# Surrogate-model predictions (not first-principles results)

At the ML-r2SCAN+rVV10 with HSE06 band edges level, P21/m HfS3(001) on I-42d CuAlS2(110) shows a barrier height for holes going from HfS3 to CuAlS2 of -0.80 eV. According to ML-r²SCAN, Ba5Ir2In4 [Pbam] has an intraband plasma frequency of 2.18 eV. At the ML-PBEsol level, K7LiSe [P2/m] shows a room-temperature resistivity of 8.6 μΩ-cm. According to ML-HSE06, the V_Y defect in O5RuY2 [C2/c] (remark: further charges may be stable) has an acceptor ionization energy (0/-1) of 0.80 eV. According to ML-r2SCAN+rVV10, the (210) surface of CeSi [Pnma] has a surface energy of 1.20 J/m². According to ML-r²SCAN, a (11-21)-oriented GaRhY surface [P-62m] has a fluorine adsorption energy calculated with the r²SCAN functional of -2.37 eV. According to ML-HSE06 + spin-orbit coupling, In0.3125Ga0.6875As/In0.125Al0.25Ga0.625As on GaAs(110) (remark: this method failed a lab check) has a barrier height for holes going from In0.3125Ga0.6875As to In0.125Al0.25Ga0.625As of 0.23 eV. According to ML-r²SCAN, amorphous Ti58B26Ca16 oxide (remark: a learned potential made the glass) has a static relative permittivity εr of 18.1. At the ML-r2SCAN+rVV10 level, amorphous 36.2In2O3-42.5BaO-18.9Al2O3-2.4Ga2O3 (mol%) (remark: a learned potential made the glass) shows a Young's modulus E of 73 GPa. At the ML-r2SCAN+rVV10 level, Ru(0001) in contact with WC-terminated W2C(110) (remark: this method failed a lab check) shows a reversible work per unit area to separate the interface into two free surfaces of 4.96 J/m². According to ML-DD-RSH-CAM, the V_K defect in Bi2CuKS4 [Cmc2_1] (remark: further charges may be stable) has an acceptor ionization energy (0/-1) of 0.13 eV. According to ML-HSE06 + spin-orbit coupling, the CdSTe (Te fraction 0.75)/Hg0.375Cd0.625S0.25Te0.75 interface grown on CdTe(001) (remark: this method failed a lab check) has a barrier height for electrons going from CdS0.25Te0.75 to Hg0.375Cd0.625S0.25Te0.75 of -0.42 eV.